* amorphous gallium-germanium-selenium (13 at.% Ga, 36 at.% Ge and 51 at.% Se): ML-r2SCAN+rVV10 (remark: a learned potential made the glass) Young's modulus 33.7 GPa
* CaHfO3/KNb0.75Ta0.25O3 interface (substrate: SrSnO3(001)): an ML model of a dielectric-dependent hybrid+SOC (remark: this method failed a lab check) electron barrier from the first layer into the second -3.22 eV
* Sc4InGaO [Cmcm]: ML-r²SCAN formation energy -1.30 eV/atom
* Fm-3m ZrO2(110)/Pnnm ZrP2(010) heterojunction: ML-r2SCAN+rVV10 with HSE06 band edges valence offset (film less substrate) -3.41 eV
* amorphous Zr55C32Si13 oxynitride with 32% N: ML-r2SCAN with HSE06's shift (remark: a learned potential made the glass; this method failed a lab check) predicted Tauc gap 3.62 eV
* amorphous indium-germanium-sulfur (48 at.% In, 7 at.% Ge and 45 at.% S): ML-r2SCAN+rVV10 (remark: a learned potential made the glass) formation energy -0.48 eV/atom
* Ag2ZnSiSe3Te [Cm]: ML-r²SCAN mean lattice thermal conductivity with one isotope of each element at 300 K by the Boltzmann equation in r2SCAN 0.69 W/(m K)
* Ca4SiF4 [P21/c], Si on F's site, in the growth that favours it most: ML-r2SCAN with HSE06 band edges (remark: further charges may be stable) formation energy with Fermi level in mid gap 1.82 eV
* tetragonal ordered Hf1.5Zr1.5Ru [P4/mmm]: ML-r²SCAN shear modulus 65 GPa
* a-Zr0.6Ti0.4O2 on an InGaP2 substrate: ML-r2SCAN with hybrid band edges (remark: a learned potential made the glass; this method failed a lab check) electron barrier 0.99 eV
* cubic Pt2 Zn1 [Pa-3]: ML-HSEsol (remark: without LO-TO splitting) highest zone-center phonon 205 cm-1
* orthorhombic Be5 Si3 Ti4 [Amm2]: ML-r²SCAN bulk modulus 148 GPa
* orthorhombic Al6 Ni1 Zn5 [Immm]: ML-r²SCAN predicted band gap 0.00 eV
* Ag3Ta3Si2O13 [P-62m]: ML-r²SCAN electron effective mass 0.57 m_e
* crystalline HfC on amorphous HfSiO4: ML-r²SCAN (remark: a learned potential made the glass) unrelaxed work of separation 1.23 J/m²
* orthorhombic Al2 Cu9 La3 [Immm], (101)-oriented surface: ML-r²SCAN surface energy 1.18 J/m2
* double-layer Nb2NiTe6: ML-r2SCAN+rVV10 (remark: this method failed a lab check) work of separation 0.356 J/m²
* double-layer ReSeS: ML-r2SCAN+rVV10 (remark: this method failed a lab check) work of separation 0.333 J/m²
* Pbca HfO2(010) covered by P6_3/mmc BaNiO3(11-20): ML-r2SCAN+rVV10 (remark: this method failed a lab check) work of separation 1.90 J/m²
* a-Si23.5Mg13.3Sc1.1O62: ML-r²SCAN (remark: a learned potential made the glass) formation energy -2.94 eV/atom
* AlAs0.125P0.75Sb0.125/Al0.5In0.5P interface (substrate: Ge(110)): ML-HSE06+SOC (remark: this method failed a lab check) hole barrier from the first layer into the second 0.26 eV
* β-In0.25Ga1.75O3/β-Al1.25In0.5Ga0.25O3 on β-Al0.75In0.25GaO3(−201): an ML model of a dielectric-dependent hybrid+SOC (remark: this method failed a lab check) electron barrier from the first layer into the second 0.67 eV
* monoclinic C2 O8 Ti3 [C2/m], (001)-oriented surface: ML-r2SCAN+rVV10 ionization potential 6.56 eV
* trigonal C1 Si1 [P3m1], Fe dopant on a Si site: an ML model of the study of a defect (r2SCAN, against HSE06's band edges) (remark: further charges may be stable) defect's formation energy in mid-gap, under the growth that favours it 3.30 eV